Surrogate-model predictions for materials that may not exist (not first-principles results)

Calculations on monolayer ZrS2/Au(111) with ML-r2SCAN+rVV10 yield an unrelaxed interfacial cleavage energy of 0.62 J m⁻².